Surrogate-model predictions

Q: What does ML-estimated r2SCAN+rVV10 give for an AlSb(111)A/RbTbSe2(0001) junction?
A: The work of separation is 0.33 J/m².